# Values estimated by a neural network for known or invented materials (not calculations)

compound & symmetry & system & method & remark & result \\
\hline
KNbO$_3$–LaAl$_{0.75}$Y$_{0.25}$O$_3$ heterointerface, coherently strained to (001)-oriented SrTiO$_3$ & - & - & an ML model of a dielectric-dependent hybrid + spin-orbit coupling & this method failed a lab check & hole barrier from the first layer into the second layer 0.0 eV \\
hexagonal ZrV$_3$N$_2$ & P6$_3$/mmc, hexagonal & (0001) face & ML-LDA & - & surface energy 2.9 J m⁻² \\
monoclinic K$_2$PbNiO$_4$ & C2, monoclinic & - & ML-HSE06, on the structure from r2SCAN+U & - & optical dielectric constant 3.9 \\
Ag$_2$SiS$_3$(001) on Ge(100), coincidence cell 2 & - & - & ML-r2SCAN+rVV10 & this method failed a lab check & interface separation energy 0.8 J m⁻² \\
trigonal Ti$_9$N$_8$ & P$\bar{3}$1m, trigonal & - & ML-r2SCAN & - & heat of formation -1.9 eV atom⁻¹ \\
monoclinic Mg$_3$GeSbN$_5$ & P2$_1$, monoclinic & - & ML-HSE06 & - & optical dielectric constant 4.6 \\
film of RhZr on Al$_2$O$_3$ & - & - & ML-r2SCAN & a learned potential made the glass; this method failed a lab check & gate electrode EWF 3.8 eV \\
LaBi3O6 & Ia-3 & - & ML-r2SCAN+rVV10 & - & B$_0$ 69 GPa \\